Formula, Space group, System, Functional, Energy cost of swapping two nearby atoms [eV]
ordered Zr0.25Ti0.75Si0.75Sn0.25O4, Pca21, "one silicon and one titanium atom with their lattice sites swapped, charge: 0", ML-r2SCAN meta-GGA, 1.30
Nb3 S4, Pm-3m, "one niobium and one sulfur atom with their lattice sites swapped, charge: 0", ML-r2SCAN meta-GGA, 5.35
Cd4 Mg25 Pb3 Pd1, P-62c, "one cadmium and one palladium atom with their lattice sites swapped, charge: 0", ML-r2SCAN meta-GGA, 0.13
Cu1 Se4 Y2, Fd-3m, "one yttrium and one copper atom with their lattice sites swapped, charge: 0", ML-r2SCAN meta-GGA, 1.39